| Crystal | Space group | Theory | Clamped-ion permittivity ε∞ computed with the r2SCAN functional |
|---|---|---|---|
| C22H25NO5S | P1, #1 | ML-r²SCAN | 2.68 |